Surrogate-model predictions

{"formula": "YCu5 (10-10) grown on AlTi4N3 (0001)", "xc": "ML-estimated r2SCAN+rVV10", "work of separation [J/m²]": 3.64}
{"formula": "hexagonal C (0001) grown on ε-GaSe (0001)", "xc": "ML-estimated r2SCAN+rVV10", "remark": "this method failed a lab check: work of separation", "work of separation [J/m²]": 0.29}